Note: every value here is a machine-learned estimate of the named method's result; none was calculated or measured. Some random noise has been added.

Modelling carbon at a site normally held by Si sitting between the Pt3In film and the Si(100) surface (remark: an idealized interface) with ML-DFT-r2SCAN, one finds that the dopant segregation energy (positive if the dopant prefers the semiconductor interior to every interface site) is -0.8 eV.
[ML-r²SCAN+rVV10] The separation energy per unit area (after relaxation, impurity kept on the side that minimizes the energy) for the CuZn(110)/MgO(110) (rock salt structure) stack with nitrogen at a coverage of 0.50 ML between the layers (remark: this method failed a lab check: a work of adhesion's change between two substrates) is about 1.8 J/m2.
With exchange and correlation described by ML-DFT-r2SCAN, the best-site segregation energy (interface minus semiconductor interior) for the TaC/SiGe(110) interface with substitutional sulfur (remark: an idealized interface) is -2.9 eV.
ML-DFT-r2SCAN | beryllium substituting for Si at the junction of Y0.9Hf0.1O1.55 and SiGe3(001) (remark: an idealized interface; a learned potential made the glass) | bulk-to-interface segregation energy | -1.2 eV
Note that the ML-DFT-HSE06 binding energy of the added interstitial for the tantalum interstitial trapped by a complex of one vacancy and two As on adjoining lattice sites in Si (remark: all defects neutral) is 2.47 eV.
Note that the ML-r²SCAN+rVV10 relaxed separation work (lower of the values for leaving the impurity on the film or on the substrate) for Cu(001) deposited over oxygen at 6.1 atoms per nm² on Mo2C(111) (ζ-Fe2N structure) (remark: this method has passed no lab check, and failed one on pairs that react) is 1.7 J/m2.
What does ML-DFT-r2SCAN give for the segregation energy (minimum dopant energy over interface sites minus its energy within the semiconductor) of tellurium on a host lattice site sitting between the RhGa (relaxed from COD 1540930) film and the SiGe(110) surface (remark: an idealized interface)? about -1.47 eV.
For the YGe/Ge(100) heterointerface hosting nitrogen at an interstitial site (remark: an idealized interface), the segregation energy (final minus initial energy as the dopant leaves the semiconductor interior for the best interface site) at the ML-DFT-r2SCAN level of theory is about -2.7 eV.
ML-DFT-HSE06 predicts the trap binding energy (last interstitial only, all species neutral, positive if trapped) for the complex formed when the niobium interstitial joins the vacancy-centred N3V cluster in silicon-I to be about 1.8 eV.
Q: What is the ML-DFT-HSE06 complex binding energy (neutral defects, energy cost of separating the pair) for a substitutional sulfur dopant adjacent to a substitutional cobalt dopant in silicon-I? A: about 2.3 eV.
Evaluating the interfacial dopant segregation energy for an extra molybdenum atom between lattice sites at the interface of Si(100) with an overlayer of SiO1.22N0.52 (remark: an idealized interface; a learned potential made the glass) with ML-DFT-r2SCAN gives 0.2 eV.
Note on the Ti(0001)/Bi2O3(-101) (bismite structure) junction incorporating 9.9 carbon atoms per square nanometre (remark: not checked against measurements): relaxed adhesion energy (work per area to split the interface, minimized over which surface keeps the impurity) with ML-DFT-r2SCAN is 4.2 J/m2.
The ML-DFT-HSE06 data give the association energy (neutral pair from neutral constituents, isolated defects minus complex) for the complex formed by a Fe interstitial defect and a Sc interstitial defect in zinc-blende Si0.5Ge0.5 (an ordered alloy) as 1.3 eV.
